crystal & functional & remark & formation energy [eV/atom] \\
\hline
amorphous Fe$_{0.62}$Si$_{0.29}$B$_{0.09}$ & ML-r2SCAN meta-GGA & a learned potential made the glass & -0.1 \\
amorphous Te$_{0.57}$La$_{0.43}$O$_{1.78}$ & ML-r²SCAN+rVV10 & a learned potential made the glass & -2.2 \\
amorphous Hf$_{0.66}$La$_{0.22}$Al$_{0.12}$O$_{1.83}$ & ML-r²SCAN+rVV10 & a learned potential made the glass & -3.7 \\
amorphous Zr$_{0.38}$Zn$_{0.32}$Nb$_{0.2}$Ge$_{0.1}$O$_{1.78}$ & ML-r²SCAN+rVV10 & a learned potential made the glass & -2.8 \\
amorphous Si76Hf24 oxynitride with 76% N & ML-r²SCAN+rVV10 & a learned potential made the glass & -1.6 \\
amorphous Ta$_{0.55}$Ba$_{0.22}$La$_{0.15}$Ge$_{0.08}$O$_{1.98}$ & ML-r²SCAN+rVV10 & a learned potential made the glass & -3.2 \\
amorphous Fe$_{0.53}$Co$_{0.35}$Hf$_{0.12}$ & ML-r2SCAN meta-GGA & a learned potential made the glass & 0.0 \\
amorphous Si74Sr17Zr9 oxynitride with 44% N & ML-r²SCAN+rVV10 & a learned potential made the glass & -2.2 \\
amorphous Ni76Ta24 oxide & ML-r²SCAN+rVV10 & a learned potential made the glass & -2.1 \\
amorphous Sn$_{0.38}$Ga$_{0.37}$Si$_{0.25}$O$_{1.81}$ & ML-r²SCAN+rVV10 & a learned potential made the glass & -2.1 \\
amorphous Si98Al2 oxynitride with 17% N & ML-r²SCAN+rVV10 & a learned potential made the glass & -2.6 \\
amorphous Si93Ti7 at 2.395 g/cm³ & ML-r²SCAN+rVV10 & a learned potential made the glass & 0.2 \\